Rough figures, taken from calculations and perturbed at random

approximate HSE06 run on alpha-quartz silicon dioxide, C–Mg complex (C_{O}–Mg_{Si}) finished: (0/−1) CTL below the CBM = 2.91 eV
approximate HSE06 run on bixbyite yttrium(III) oxide, N–vacancy complex (N_{O}–v_{O}) (remark: N_O–v_O(+5) may not be converged) finished: (+5/+4) CTL below the CBM = 5.81 eV
approximate HSE06 run on baddeleyite-type hafnium dioxide, Sn–vacancy complex (Sn_{Hf}–v_{O}) finished: (0/−1) CTL below the CBM = 1.22 eV
approximate HSE06 run on ZB gallium(III) arsenide, Cu–O complex (Cu_{Ga}–O_{As}) finished: (0/−1) CTL below the CBM = 0.29 eV
approximate HSE06 run on ordered Hf0.5Zr0.5O2 [Pc], C–Sc complex (C_{O}–Sc_{Hf}), atomically ordered alloy (remark: the host may rearrange around C_O–Sc_Hf(+5); C_O–Sc_Hf(+5) may not be converged; the host may rearrange around C_O–Sc_Hf(+3)) finished: (+5/+3) CTL below the CBM = 3.08 eV
approximate HSE06 run on InGaZnO4 [P2/m], Li on Zn's site next to interstitial F, an ordered alloy (remark: Li_Zn–F_i(0) can rearrange into a lower defect; Li_Zn–F_i can rearrange into a lower defect) finished: (0/−1) CTL below the CBM = 1.96 eV
approximate HSE06 run on alpha-Al2O3 [R-3c], F on O's site next to interstitial H finished: (0/−2) CTL below the CBM = 0.92 eV
approximate HSE06 run on beta-Si3N4 [P63/m], vacancy of Si next to interstitial H (remark: the host may rearrange around v_Si–H_i(-1)) finished: (−1/−3) CTL below the CBM = 3.73 eV
approximate HSE06 run on 4H-SiC [P63mc], P on Si's site next to vanadium (V, which isn't a vacancy) on Si's site (remark: at or just beyond a band edge in HSE06) finished: (0/−1) CTL below the CBM = -0.63 eV
approximate HSE06 run on hexagonal lanthanum(III) oxide [P-3m1], Si–vacancy complex (Si_{La}–v_{O}) finished: (+2/+1) CTL below the CBM = 1.17 eV
approximate HSE06 run on beta-gallia, substitutional Mo impurity at the Ga site finished: (+3/+2) CTL below the CBM = 2.43 eV
approximate HSE06 run on wurtzite beryllia [P63mc], B–vacancy complex (B_{Be}–v_{O}) (remark: B_Be–v_O(-3) can rearrange into a lower defect; B_Be–v_O(-5) can rearrange into a lower defect; B_Be–v_O(-5) is lower with its parts further apart; some electrons of B_Be–v_O(-5) may be the host's own; B_Be–v_O(-5) may not be converged; B_Be–v_O can rearrange into a lower defect) finished: (−3/−5) CTL below the CBM = 0.43 eV